Approximate values: calculated results with some random noise added.

Approximate DFT (r2SCAN) | Ta-vacancy-assisted migration of Ta-site Cu in bcc Ta | energy of the highest-lying transition state in which the impurity atom moves | about 1.31 eV
What does approximate DFT (r2SCAN) give for the E_m in the (0 0 1) plane of Ar migration by the interstitial mechanism in MoS2 (P63/mmc, bulk 2H, charge 0) (remark: r2SCAN's barrier changed by -0.35 eV from the smaller supercell to the larger, so it may not be converged in the cell's size)? about 1.5 eV.
For an orthorhombic Gd3NbO7(100)/monoclinic Zn2V2O7(021) junction (remark: 4f levels left out), the conduction band discontinuity ΔE_c (positive if higher in Gd3NbO7) expected from approximate r2SCAN+rVV10 with HSE06 band edges is 0.73 eV.
Next is Pt(001) in contact with VC(110) (remark: this method failed its lab check), where approximate r2SCAN+rVV10 puts the reversible work per unit area to separate the interface into two free surfaces at about 4.69 J/m^2.
Applied to interstitial chlorine at the interface of Si0.5Ge0.5 grown on (001)-oriented silicon (1.69×10¹⁴ per cm²) (remark: the alloy is an ordered stand-in), approximate DFT (r2SCAN) gives the interfacial segregation energy (Si bulk reference) as about -0.10 eV.
Note that the approximate HSE06+SOC electron SBH shift for a-Mo0.33Si0.67/Si interface model 1 with As_Si in plane 2 (site 2, 4 Si in the first shell) is about -0.21 eV.
System: Nb-vacancy-assisted migration of Nb-site Sn in Nb; functional: approximate DFT (r2SCAN); vacancy–solute binding energy (positive values indicate attraction): 0.43 eV.
Note on C on Al's site next to Mg on Al's site in alpha-Al2O3 (R-3c) (remark: C_Al–Mg_Al(-4) has rearranged away from the named sites; the host may rearrange around C_Al–Mg_Al(-4); C_Al–Mg_Al(-4) may not be converged): (-2/-4) thermodynamic transition level below the conduction band edge with approximate hybrid DFT (HSE06) is about 2.16 eV.
We consider the Mg-Ca pair (Mg_Al–Ca_La) in rhombohedral perovskite LaAlO3, for which the approximate PBE0 binding energy of the complex (Ca_La⁰ + Mg_Al⁰ -> (Ca_La–Mg_Al)⁰, energy cost of separating the pair) is 0.77 eV.
The predicted valence band discontinuity ΔE_v (positive if higher in ZnTe) for ZnTe/MgS0.4375Te0.5625 on ZnTe(001), using approximate HSE06+SOC, is about 0.95 eV.
Modelling Fm-3m PbS(100) on F-43m GaN(110) with approximate r2SCAN+rVV10 with HSE06 band edges, one finds that the valence band discontinuity ΔE_v (positive if higher in PbS) is 1.7 eV.
With exchange and correlation described by approximate r2SCAN+rVV10 with HSE06 band edges, the conduction band discontinuity ΔE_c (positive if higher in CaGe2O5) for a triclinic CaGe2O5(010)/tetragonal SnO(001) junction is about 0.71 eV.
